# Approximate values from a learned model for possibly hypothetical materials

- Ca2HfO4 in Pbam, No. 55, Co_Ca defect, in the growth limit that most favours this defect: ML-r2SCAN with HSE06 band edges (remark: further charges may be stable) midgap formation energy 0.9 eV